Properties predicted by machine learning:

When Hf5Zr5Sc2GePd in P4/mmm is calculated with ML-DFT (r2SCAN), the predicted band gap is 0.00 eV. We ran ML-r²SCAN+rVV10 on Nb8Te15Se5 in Cmmm and found that its predicted band gap is 0.00 eV. When Sr4La6Mn15Ga20Ag5 in P-4m2 is calculated with ML-DFT (r2SCAN), the predicted band gap is 0.00 eV. When Ni7Au4Zn in P4/mmm is calculated with ML-DFT (r2SCAN), the predicted band gap is 0.00 eV.